Estimates for ideal, clean interfaces

With estimated r2SCAN+rVV10, we obtain for P-3m1 TiSe2(0001) on P-62m Pd2Ge(10-10) a work of separation of 1.04 J/m².
With estimated r2SCAN+rVV10, we obtain for LaPb3 (100) with a LaRu2 (100) overlayer a work of separation of 1.98 J/m².
Calculations on TaB2 (0001) with a hexagonal La (0001) overlayer with estimated r2SCAN+rVV10 yield a work of separation of 3.87 J/m².
With estimated r2SCAN+rVV10, we obtain for ZrRu (111) with a Nb5N6 (0001) overlayer a work of separation of 3.4 J/m².
Calculations on tetragonal HfO2 (101) with a Rb2HgO2 (101) overlayer with estimated r2SCAN+rVV10 yield a work of separation of 0.3 J/m².
Calculations on I-4 Cu2ZnSnS4(100) on Cmcm KCuO2(010) with estimated r2SCAN+rVV10 yield a work of separation of 0.19 J/m².
Calculations on Cmc21 WP2(010) on P3221 SiO2(10-10) with estimated r2SCAN+rVV10 (remark: this method failed a lab check: work of separation) yield a work of separation of 1.66 J/m².
With estimated r2SCAN+rVV10, we obtain for C2/c LuNbO4(110) on I-42d CuAlTe2(110) a work of separation of 0.72 J/m².